Calculated results with some random noise added

Within approximate HSE06, B substituting for Si adjacent to the P-on-Si substitution in β-Si3N4 is found to have a +1/0 thermodynamic level (from VBM) of 0.27 eV. The P_Si-V_C complex in β-SiC was studied in approximate HSE06, where its thermodynamic +1/0 level above the valence band equals 2.13 eV. The 1NN complex of one B atom in place of a host Ga atom with As occupying one Ga site in zinc-blende GaAs was studied in approximate HSE06, where its transition level above valence band (+2/+1) equals 0.39 eV. A nearest-neighbor pair of interstitial Li and substitutional Au on the Si sublattice in c-Si was studied in approximate HSE06, where its transition level above valence band (0/-1) equals 0.65 eV. Within approximate HSE06, a nearest-neighbor pair of Mg at a Si site and substitutional B on the Si sublattice in α-quartz SiO2 (P3221) (remark: the host may rearrange around B_Si–Mg_Si(+2)) is found to have a thermodynamic +2/0 level above the valence band of 0.16 eV. Within approximate HSE06, Ga at a site normally held by Hf as a nearest neighbour of substitutional Sr on the Hf site in HfZrO4 (Pc) (an ordered alloy) (remark: the host may rearrange around Ga_Hf–Sr_Hf(0); the host may rearrange around Ga_Hf–Sr_Hf(-1)) is found to have a transition level above valence band (0/-1) of 0.93 eV. Within approximate HSE06, a nearest-neighbor pair of a Sr atom occupying a Hf site and In substituting for Hf in monoclinic HfO2 (P21/c) (remark: the host may rearrange around In_Hf–Sr_Hf(-1)) is found to have a thermodynamic -1/-3 level above the valence band of 1.44 eV.